amorphous Si–Al–O (22.4 at.% Si, 13.1 at.% Al and 64.5 at.% O) by ML-r2SCAN meta-GGA (remark: a learned potential made the glass) => formation energy per atom (ΔE<sub>f</sub>) -2.96 eV atom⁻¹
amorphous As61Al39 oxynitride with 28% N by ML-r2SCAN meta-GGA (remark: a learned potential made the glass) => formation energy per atom (ΔE<sub>f</sub>) -1.88 eV atom⁻¹
amorphous Si–Y–O–N (29.8 at.% Si, 7 at.% Y, 49.3 at.% O and 13.9 at.% N) by ML-r2SCAN meta-GGA (remark: a learned potential made the glass) => formation energy per atom (ΔE<sub>f</sub>) -2.60 eV atom⁻¹
amorphous Si–Mg–O (31.7 at.% Si, 2.4 at.% Mg and 65.9 at.% O) by ML-r2SCAN meta-GGA (remark: a learned potential made the glass) => formation energy per atom (ΔE<sub>f</sub>) -2.91 eV atom⁻¹